a-Al25.9Ba22.1O34.4N17.7
functional: ML-r2SCAN+rVV10
remark: a learned potential made the glass
material density: 4.5 g/cc

Zn(0001) on TaC(001) (rock salt structure)
functional: ML-r2SCAN+rVV10
remark: this method failed a lab check
W_sep: 1.3 J m⁻²

Hf2Nb3Sn3Pd [Amm2]
functional: ML-r2SCAN
formation energy: -0.3 eV per atom

Ni2Co13 [P-1, triclinic]
functional: ML-r2SCAN
bare plasma frequency ωpl: 6.3 eV